# Predictions of a model fitted to DFT for materials that may not exist (not calculations)

fcc gold, dilute limit of Zr doping | ML-r²SCAN | solution energy relative to the elemental solute -1.84 eV
Fe₃₆Co₃₃B₂₇Ta₄ glass | ML-r²SCAN (remark: a learned potential made the glass) | density ρ 8.32 g/cm^3
aragonite-type AmBO3, interstitial oxygen (O_{i}) diffusion, ion charge: -2, path: the easiest | ML-r²SCAN+U on a learned potential's paths | diffusion barrier 0.42 eV
SrSnO3/Ba0.5Sr0.5ZrO3 on BaSn0.75Ti0.25O3(001) | an ML model of a dielectric-dependent hybrid + spin-orbit coupling (remark: this method failed a lab check) | valence band offset ΔEv (positive if lower in Ba0.5Sr0.5ZrO3) -0.16 eV
CaCu3Si2 [C2/m], (001)-oriented surface | ML-RPBE | energy of hydrogen adsorption with the revised Perdew–Burke–Ernzerhof (RPBE) functional -0.20 eV
largely disordered Be3Pt on amorphous HfO2 | ML-r²SCAN (remark: a learned potential made the glass; this method failed a lab check) | Φm,eff 3.83 eV
melt-quenched amorphous GaGeAsTe (atomic ratio Ga:Ge:As:Te = 4:8:54:34) | ML-r²SCAN (remark: a learned potential made the glass) | ε(0) 20.3
In0.875Al0.125As–Hg0.375Cd0.625S0.3125Te0.6875 heterointerface, pseudomorphic on GaSb(001) | ML-HSE06 + spin-orbit coupling (remark: this method failed a lab check) | valence band offset ΔEv (positive if lower in Hg0.375Cd0.625S0.3125Te0.6875) -0.08 eV